Estimated by a model fitted to DFT

Compound, Functional, Remark, Result
film of Ru (0001) on LaRhO3 (110), surrogate r2SCAN+rVV10, this method failed a lab check: work of separation, work of separation per unit area 2.52 J m⁻²
film of CdP2 (100) on cubic ZnS (110), surrogate r2SCAN+rVV10, -, work of separation per unit area 0.87 J m⁻²
P6/mmm ZrB2(10-11) on F-43m BP(110), surrogate r2SCAN+rVV10, this method failed a lab check: work of separation, work of separation per unit area 2.69 J m⁻²
film of Ta5Si3 (101) on CaSb2O6 (10-11), surrogate r2SCAN+rVV10, this method failed a lab check: work of separation, work of separation per unit area 3.23 J m⁻²
P63/mmc InGaO3(0001) on P-3m1 Ba5Nb4O15(0001), surrogate r2SCAN+rVV10, -, work of separation per unit area 0.58 J m⁻²
film of La10Si8O3 (10-10) on PdHg (101), surrogate r2SCAN+rVV10, -, work of separation per unit area 2.2 J m⁻²
Pm-3m HfRu(100) on Pm-3m SrTiO3(110), surrogate r2SCAN+rVV10, this method failed a lab check: work of separation, work of separation per unit area 2.84 J m⁻²
Fm-3m Pt(100) on P63/mmc Be(0001), surrogate r2SCAN+rVV10, -, work of separation per unit area 5.25 J m⁻²
film of HoTl (100) on AlInP2 (112) [zincblende (110)], surrogate r2SCAN+rVV10, this method failed a lab check: work of separation, work of separation per unit area 2.2 J m⁻²
Hf-terminated HfB2 (0001)/Mg (0001) interface, surrogate r2SCAN+rVV10, "this method has passed no lab check, and failed one on pairs that react", interface separation energy 2.63 J m⁻²
film of As (0001) on Pd2Si (0001), surrogate r2SCAN+rVV10, -, work of separation per unit area 1.51 J m⁻²
film of Ta2AlC (0001) on NbSi2 (0001), surrogate r2SCAN+rVV10, -, work of separation per unit area 5.15 J m⁻²